| Compound | Space group | Method | Static k value |
|---|---|---|---|
| BaPd2S4 | P21/m, No. 11 | ML-r2SCAN | 15.0 |